compound	space group	method	work function [eV]
(001)-oriented Y<sub>7</sub>In<sub>3</sub>O<sub>2</sub> surface	I4/mmm, no. 139	ML-r2SCAN+rVV10	3.15